crystal; method; remark; energy of formation per atom [eV atom⁻¹]
amorphous Al40Si29Y22Ti9 oxide; ML-r²SCAN; a learned potential made the glass; -3.23
a-Te32Se31As14Ga14Ge9; ML-r2SCAN+D3; a learned potential made the glass; -0.15
a-O70S17Sb13; ML-r2SCAN+D3; a learned potential made the glass; -1.84
a-Si0.53Al0.26Y0.21O1.28N0.32; ML-r²SCAN; a learned potential made the glass; -2.74
a-Sb48Te35Se17; ML-r2SCAN+D3; a learned potential made the glass; -0.04
amorphous La65Se35 oxide; ML-r²SCAN; a learned potential made the glass; -2.81
a-SiO2-La2O3-Sc2O3 (molar ratio 78:12.8:9.1); ML-r²SCAN; a learned potential made the glass; -3.21
amorphous Al57Si43 oxynitride with 34% N; ML-r²SCAN; a learned potential made the glass; -2.32
amorphous Se62Ti38 oxynitride with 11% N; ML-r²SCAN; a learned potential made the glass; -1.90
a-SrO-SiO2-La2O3 (molar ratio 64:34.5:1.5); ML-r²SCAN; a learned potential made the glass; -3.18
a-Sn0.48Sr0.36Ta0.16O1.19N0.35; ML-r²SCAN; a learned potential made the glass; -2.08
amorphous Ta60Si19Sc17Al4 oxide; ML-r²SCAN; a learned potential made the glass; -3.04
a-SiO2-La2O3 (molar ratio 67.5:32.5); ML-r²SCAN; a learned potential made the glass; -3.36
a-Al2O3-Y2O3-HfO2 (molar ratio 71.8:22.3:5.8); ML-r²SCAN; a learned potential made the glass; -3.28
amorphous Si56S44; ML-r2SCAN+D3; a learned potential made the glass; -0.38
a-Si0.57Sr0.36La0.07O0.87N0.49; ML-r²SCAN; a learned potential made the glass; -2.45
a-Se63As31Sb6; ML-r2SCAN+D3; a learned potential made the glass; -0.04
amorphous Si50Y44Sr6 oxide; ML-r²SCAN; a learned potential made the glass; -3.36
a-Se40As25Sb23Te12; ML-r2SCAN+D3; a learned potential made the glass; -0.05
a-SiO2-La2O3-Y2O3 (molar ratio 70.1:18.8:11); ML-r²SCAN; a learned potential made the glass; -3.34
a-Ta2O5-Y2O3 (molar ratio 50:50); ML-r²SCAN; a learned potential made the glass; -3.26
a-As52Se30Si15Ge3; ML-r2SCAN+D3; a learned potential made the glass; -0.06
amorphous As41Al39Sr20 oxide; ML-r²SCAN; a learned potential made the glass; -2.68
amorphous Si15Al10Te75; ML-r2SCAN+D3; a learned potential made the glass; -0.04
a-SiO2-MgO-Al2O3 (molar ratio 89.1:7.3:3.6); ML-r²SCAN; a learned potential made the glass; -2.92
a-Te58Sb22S11Ge9; ML-r2SCAN+D3; a learned potential made the glass; -0.02
a-Se45Sb29Ge17Si9; ML-r2SCAN+D3; a learned potential made the glass; -0.13
a-S85Te15; ML-r2SCAN+D3; a learned potential made the glass; 0.07
a-SiO2-Sc2O3-Y2O3-TiO2 (molar ratio 56.8:19.4:9.7:14.2); ML-r²SCAN; a learned potential made the glass; -3.29
a-SiO2-Al2O3-La2O3 (molar ratio 70.1:19.5:10.4); ML-r²SCAN; a learned potential made the glass; -3.12
amorphous Ge26Sb17Te10Se47; ML-r2SCAN+D3; a learned potential made the glass; -0.11
amorphous Sc2O3-doped Ga2O3 (15 mol% Sc2O3); ML-r²SCAN; a learned potential made the glass; -2.43